Machine-learning estimates, not calculations

Calculations on the complex formed by Zn at the Zr position and N at the O position in monoclinic ZrO₂ with ML-HSE06 hybrid DFT (remark: shallow levels aren't counted) yield a (+3/+2) thermodynamic transition level below the conduction band edge of 3.85 eV.